Estimates from a network trained on simulations for real and hypothetical materials (not simulated directly).

Calculations on F6 Mg1 Mn1 Pb1 (No. 163) with ML-r2SCAN+U+rVV10 shifted to the HSE06 gap yield an onset of direct absorption at 10 per μm of 6.49 eV. Calculations on Nb2 O8 Zn1 Zr1 (No. 3) with ML-r2SCAN shifted to the HSE06 gap yield an onset of direct absorption at 10 per μm of 5.16 eV. With ML-r2SCAN+rVV10 shifted to the HSE06 gap, we obtain for Bi4 Mg1 S3 Sc2 Te7 (No. 12) an onset of direct absorption at 10 per μm of 1.82 eV. With ML-r2SCAN+U shifted to the HSE06 gap, we obtain for Au2 Dy5 O12 (No. 5) an onset of direct absorption at 10 per μm of 1.64 eV. With ML-r2SCAN+rVV10 shifted to the HSE06 gap, we obtain for Ag1 Cs1 I6 Sn1 (No. 149) an onset of direct absorption at 10 per μm of 1.90 eV. With ML-r2SCAN shifted to the HSE06 gap, we obtain for O11 Rh1 Sc2 Sr5 Yb1 (No. 5) an onset of direct absorption at 10 per μm of 4.70 eV. Calculations on Br6 Ge1 In1 Rb2 Tl1 (No. 2) with ML-r2SCAN+rVV10 shifted to the HSE06 gap yield an onset of direct absorption at 10 per μm of 3.01 eV. Calculations on In1 N1 S2 Zn2 (No. 44) with ML-r2SCAN shifted to the HSE06 gap + SOC yield an onset of direct absorption at 10 per μm of 3.31 eV. With ML-r2SCAN+rVV10 shifted to the HSE06 gap, we obtain for K2 Lu1 Na1 P2 (No. 72) an onset of direct absorption at 10 per μm of 3.00 eV. Calculations on Ge3H5Br4KO6 (P21/c) with ML-r2SCAN+rVV10 shifted to the HSE06 gap yield an onset of direct absorption at 10 per μm of 5.42 eV. Calculations on Cs3 Hf1 La3 S8 (No. 166) with ML-r2SCAN+rVV10 shifted to the HSE06 gap yield an onset of direct absorption at 10 per μm of 3.72 eV. Calculations on Cs1 Pa1 S4 Tl2 (No. 10) with ML-r2SCAN shifted to the HSE06 gap + SOC yield an onset of direct absorption at 10 per μm of 3.05 eV. Calculations on Na4 O4 Si1 (No. 137) with ML-r2SCAN+rVV10 shifted to the HSE06 gap yield an onset of direct absorption at 10 per μm of 6.39 eV. With ML-r2SCAN shifted to the HSE06 gap, we obtain for La3TaO7 (P-1) an onset of direct absorption at 10 per μm of 5.71 eV. With ML-r2SCAN+U shifted to the HSE06 gap, we obtain for Co1 O7 Ti3 (No. 148) an onset of direct absorption at 10 per μm of 3.82 eV. Calculations on C₉H₁₁ClMn₂O₁₀ (No. 63) with ML-r2SCAN+rVV10 shifted to the HSE06 gap yield an onset of direct absorption at 10 per μm of 4.99 eV. Calculations on Bi4PoTe4Se (P2/m) with ML-r2SCAN shifted to the HSE06 gap yield an onset of direct absorption at 10 per μm of 1.19 eV. With ML-r2SCAN shifted to the HSE06 gap, we obtain for F2 O3 Te1 Zn2 (No. 62) an onset of direct absorption at 10 per μm of 5.70 eV. With ML-r2SCAN shifted to the HSE06 gap, we obtain for Bi1 Co1 F6 (No. 10) an onset of direct absorption at 10 per μm of 3.61 eV. With ML-r2SCAN shifted to the HSE06 gap, we obtain for Ga1 O12 Pu3 Rb2 (No. 166) an onset of direct absorption at 10 per μm of 2.66 eV. Calculations on Cr1 Ge2 La6 Se14 (No. 1) with ML-r2SCAN+rVV10 shifted to the HSE06 gap yield an onset of direct absorption at 10 per μm of 2.94 eV. Calculations on Ag2 Gd1 In1 O4 (No. 164) with ML-r2SCAN shifted to the HSE06 gap yield an onset of direct absorption at 10 per μm of 4.01 eV. Calculations on B1 Br4 K1 O12 S4 (No. 9) with ML-r2SCAN shifted to the HSE06 gap yield an onset of direct absorption at 10 per μm of 5.63 eV. With ML-r2SCAN shifted to the HSE06 gap, we obtain for Ac4BrCl3F8 (Cmcm) an onset of direct absorption at 10 per μm of 7.42 eV. Calculations on ZrNCl (Pmmn) with ML-r2SCAN+rVV10 shifted to the HSE06 gap yield an onset of direct absorption at 10 per μm of 3.92 eV. Calculations on KNa2NbS4 (Ama2) with ML-r2SCAN+rVV10 shifted to the HSE06 gap yield an onset of direct absorption at 10 per μm of 3.59 eV. Calculations on F6 Ga1 In1 (No. 2) with ML-r2SCAN shifted to the HSE06 gap yield an onset of direct absorption at 10 per μm of 7.59 eV. Calculations on Ba1 Cl6 Na1 Sc1 (No. 163) with ML-r2SCAN+rVV10 shifted to the HSE06 gap yield an onset of direct absorption at 10 per μm of 5.85 eV. Calculations on Cl2 Se1 Sr2 (No. 166) with ML-r2SCAN+rVV10 shifted to the HSE06 gap yield an onset of direct absorption at 10 per μm of 5.12 eV. Calculations on Ac2 Mg1 O6 Ru1 (No. 12) with ML-r2SCAN+U shifted to the HSE06 gap yield an onset of direct absorption at 10 per μm of 2.25 eV. With ML-r2SCAN+rVV10 shifted to the HSE06 gap, we obtain for C₁₄H₁₂Br₂O₄S (No. 4) an onset of direct absorption at 10 per μm of 4.71 eV. Calculations on C₁₂H₂₃LiO₆ (No. 1) with ML-r2SCAN+rVV10 shifted to the HSE06 gap yield an onset of direct absorption at 10 per μm of 7.67 eV.